crystal, symmetry, case, functional, remark, result
Ca2SbO4Cl, Pbcm, -, ML-r2SCAN+U, without LO-TO splitting, highest optical phonon frequency at Γ 778 cm^-1
NiO5RaY2, Immm, -, ML-r2SCAN+U, -, formation energy from the elements -3.11 eV atom⁻¹
AlB2O6Y, R-3, -, ML-r²SCAN, -, estimated VBM–CBM gap 6.18 eV
AuNSSi, P4/nnc, "point defect Sr_Au, in the growth that favours it most", ML-r2SCAN with HSE06 band edges, further charges may be stable, ΔHf (EF = E_VBM + Eg/2) 2.51 eV
hexagonal Cr2AlC(0001) on a hexagonal CdS(10-10) substrate, -, -, ML-r2SCAN+rVV10 with HSE06 band edges, this method failed a lab check, Schottky barrier Φn 0.21 eV
"hexagonal LaZn5(0001) on a tetragonal SnO2(100) substrate, fit 2", -, -, ML-r2SCAN+rVV10 with HSE06 band edges, this method failed a lab check, Schottky barrier Φn -0.58 eV
PtBi/AlGaN2(000-1) Schottky junction, -, -, ML-r2SCAN with HSE06 band edges, this method failed a lab check, Schottky barrier Φn 2.97 eV
In3Pd16Te2Zn, C2, -, ML-r²SCAN, -, formation energy from the elements -0.39 eV atom⁻¹
O4PTb, P21/c, -, ML-PBE0, -, static k value 10.9
N solute in Pd at 900 K, -, -, ML-r²SCAN, -, segregation free energy at grain boundaries (ΔF_seg) -0.31 eV
ZrCu3Ge2, C2/m, (11-1) surface, ML-r²SCAN, -, work function Φ 4.35 eV
AgKPo, P4/nmm, -, ML-r2SCAN+rVV10, -, me* 0.098 m_e
AuHgKS2, P2/c, -, ML-r2SCAN+rVV10, -, me* 0.46 m_e
F5FrLi3Rb, C2/m, -, ML-PBE0, -, estimated VBM–CBM gap 8.80 eV
IKO3, R3, -, ML-G0W0 with spin-orbit coupling, -, estimated VBM–CBM gap 5.09 eV
single-layer WSSe (Se side down) in contact with Rh(111), -, -, ML-r2SCAN+rVV10 with HSE06 band edges, this method failed a lab check, Schottky barrier Φn 1.14 eV